Estimates, from a fitted model

For each compound: ML-estimated atomic volume Ω [Å³]; ML-estimated formation energy [eV atom⁻¹]
NdTiTaAl$_2$O$_9$, 11.8 -3.39
SrS$_4$O$_{13}$, 13.8 -1.69
HoCo12N6 (space group No. 166), 10.2 -0.24
Ca$_2$B$_5$HO$_{10}$, 10.0 -2.78
La8Ta7S22, 21 -1.86
PdSi$_2$Mn, 13.1 -0.40
Zr6ZnCu3Cl15 (space group C2/c), 23 -1.67
Zr$_2$H$_{12}$C$_4$Cl$_2$O, 11.3 -0.66
SrGa, 31 -0.45
RbZnCl$_3$, 28 -1.84
BaLa$_2$P$_2$O$_8$, 14.2 -3.43
Rb$_2$Mo$_3$SeO$_{13}$ (space group P2$_1$/c), 15.8 -1.82
Cd$_2$H$_3$BrO$_3$, 13.1 -1.16
CeBa$_{13}$, 61 -0.01
Cs$_3$Sn$_3$Nb$_8$P$_5$O$_{35}$, 14.9 -2.58
SrBe$_2$BO$_3$Cl$_3$, 15.6 -2.74
KBi, 39 -0.44
Li2DyC3N9O5, 13.4 -0.70
BaGe$_2$N$_2$, 18.1 -0.53
NiPdF$_6$, 11.8 -1.72
H$_5$Os$_2$S$_5$N$_5$, 14.6 0.02
SrEr6S8, 22 -2.29
H$_3$C$_6$Te$_2$S$_2$O$_3$Cl (space group P2$_1$/c), 16.6 -0.18
NiH$_4$C$_2$O$_6$, 9.7 -1.17